At the ML-r2SCAN+rVV10 level, a rock-salt KF (100)/tetragonal TmOI (001) stack, lattice match 2 (remark: this method failed a lab check) shows a work of separation of 0.2 J/m².
According to ML-HSE06 on a learned potential's paths, V_Na migration in Na2TaPO6 (R3) (ion charge: 1, path: the easiest) has a migration energy of 0.6 eV.
At the ML-HSE06 with spin–orbit coupling level, the interface of InGaN (In fraction 0.1875) with In0.0625Al0.875Ga0.0625N, (0001) orientation, at the in-plane lattice constant of AlN (remark: this method failed a lab check) shows a CBO (In0.0625Al0.875Ga0.0625N relative to In0.1875Ga0.8125N) of 1.5 eV.
According to ML-DFT-r2SCAN, a RhPb contact to O-terminated diamond (001) has a γ_int of -1.5 J/m².